Estimated by a model fitted to DFT

{"compound": "baddeleyite-type HfO2", "system": "nearest-neighbour pair of a single N atom replacing O and one Be atom in an interstitial position", "method": "ML-HSE06", "neutral complex dissociation energy [eV]": 3.01}